# Estimates from a network trained on simulations for known or invented materials

According to ML-r²SCAN+rVV10, the W₂C (101)/Pb (111) interface (remark: this method failed a lab check) has a work of separation of 2.02 J m-2. At the ML-r²SCAN+rVV10 level, the Ni₂Si (210)/Y (0001) interface (remark: this method failed a lab check) shows a work of separation of 3.56 J m-2. At the ML-r²SCAN+rVV10 level, Au(111) on TiSi2(111) (C54 structure) (remark: this method failed a lab check) shows a work of separation of 2.16 J m-2. At the ML-r²SCAN+rVV10 level, the Mo₂N (101)/Ir (111) interface (remark: this method failed a lab check) shows a work of separation of 4.06 J m-2. According to ML-r²SCAN+rVV10, the NbC (001)/Ir (001) interface (remark: this method failed a lab check) has a work of separation of 4.00 J m-2. According to ML-r²SCAN+rVV10, the NbO (110)/AgMg (110) interface (remark: this method failed a lab check) has a work of separation of 2.17 J m-2. At the ML-r²SCAN+rVV10 level, the Ta₃N₅ (110)/Sb (0001) interface (remark: this method failed a lab check) shows a work of separation of 0.48 J m-2. At the ML-r²SCAN+rVV10 level, the NaF (110)/Bi (0001) interface (remark: this method failed a lab check) shows a work of separation of 0.24 J m-2. At the ML-r²SCAN+rVV10 level, the YB₆ (111)/In (101) interface (remark: this method failed a lab check) shows a work of separation of 0.95 J m-2. According to ML-r²SCAN+rVV10, Ag(111) on CaWO4(001) (scheelite structure) (remark: this method failed a lab check) has a work of separation of 0.45 J m-2. At the ML-r²SCAN+rVV10 level, the B-terminated Mo₂B (001)/Ag (111) interface (remark: this method failed a lab check) shows a work of separation of 2.44 J m-2. At the ML-r²SCAN+rVV10 level, the La-terminated La₂SiO₅ (010)/Mg (0001) interface (remark: this method failed a lab check) shows a work of separation of 0.76 J m-2.